Rough figures, taken from calculations and perturbed at random

[approximate r2SCAN] HfO2, interstitially diffusing Br [+1], monoclinic: migration energy (within the (1 0 0) plane) = 1.64 eV